According to ML-DFT-r2SCAN, BNi3Pa in Pm-3m, No. 221 has a Fermi-level density of states of 1.0 per eV per atom. At the ML-r2SCAN + spin-orbit coupling level, B2Br8CsNa in P-3, No. 147 shows a valence-band spin-splitting coefficient α of 0.000 eV Å. At the ML-r2SCAN+rVV10 level, a neutral Re vacancy in Fe2Re2B13Pd3W2Au in P4/nmm shows a net magnetic moment of the vacancy supercell relative to the pristine supercell of 0.00 μB. According to ML-DFT-r2SCAN, Ce4Co4Si8U in Cmmm, No. 65 has a lowest plasmon energy of 16 eV. According to ML-r2SCANh, of the electrons alone, at long wavelengths, BC7Ga24N32 in Cm, No. 8 has an optical index n of 2.3. At the ML-DFT-r2SCAN level, Cu15Ir3SnV3 in P1, No. 1 shows an Im ε_inter at ħω = 1 eV of 52. According to ML-DFT-r2SCAN, As2Hf2MnPt in I-42d, No. 122 has a vibrational Helmholtz free energy at 1000 K of -416 meV per atom. According to ML-DFT-r2SCAN, LaV2Ba20 in Fd-3m has a 400–700 nm absorption cross section per volume of a sphere in water in the small-particle limit of 38 μm²/μm³. According to ML-DFT-r2SCAN, AgBaInSn2 in I4mm, No. 107 has a Ranganathan–Ostoja-Starzewski anisotropy index of 0.3. According to ML-r2SCAN+rVV10, Ba5Ca8La12Te10Ir5 in P2/m has a predicted band gap including spin-orbit coupling of 0.0 eV. At the ML-DFT-r2SCAN level, Ca21Ga4Sc2Sr10 in Immm, No. 71 shows an Im ε_inter at ħω = 1.25 eV of 20. At the ML-DFT-r2SCAN level, TiB2 in P63/mmc shows a bulk modulus B of 254 GPa. At the ML-DFT-r2SCAN level, VZn20Ni7Sn4 in P21/c shows a total solar absorptance of an opaque surface of 36 %. At the ML-DFT-r2SCAN level, TbDy3Zn3Ag in P3 shows a resistivity–mean free path product along the worst axis of 27 ×10⁻¹⁶ Ω m². At the ML-r2SCAN+rVV10 and r2SCAN level, YGaSbMo4S8O3 in P21/c shows a conduction-band Fröhlich electron–phonon coupling constant of 1.2. According to ML-r2SCAN+rVV10, a film of Ag(001) on B-terminated rhenium diboride-type ReB2(0001) (remark: this method failed a lab check) has a wetting angle of 71 deg.